Estimated by a model fitted to DFT

* orthorhombic Ir2Si (001)/cubic SrPd2 (100) interface: surrogate r2SCAN+rVV10 work of separation 2.78 J/m²
* indium (101) in contact with scandium nitride (001): surrogate r2SCAN+rVV10 (remark: this method failed its lab check) work of separation 0.86 J/m²
* Fm-3m LaBi(100) on Pnma LaBO3(101): surrogate r2SCAN+rVV10 (remark: this method failed a lab check: work of separation) work of separation 0.66 J/m²
* tetragonal niobium phosphide (103)/cubic antiperovskite Sr3BiN (110) interface: surrogate r2SCAN+rVV10 (remark: this method failed a lab check: work of separation) work of separation 1.11 J/m²
* hexagonal tungsten carbide (10-11)/titanium dioxide (100) [P42/mnm] interface: surrogate r2SCAN+rVV10 (remark: this method failed a lab check: work of separation) work of separation 2.21 J/m²
* Pm-3n V3Sn(100) on Pnma TiB(001): surrogate r2SCAN+rVV10 work of separation 4.62 J/m²
* cubic MgAu (110)/orthorhombic SrCaSi (100) interface: surrogate r2SCAN+rVV10 (remark: this method failed a lab check: work of separation) work of separation 1.11 J/m²
* cubic vanadium dihydride (111)/tetragonal BaAu2O4 (110) interface: surrogate r2SCAN+rVV10 (remark: this method failed a lab check: work of separation) work of separation 2.02 J/m²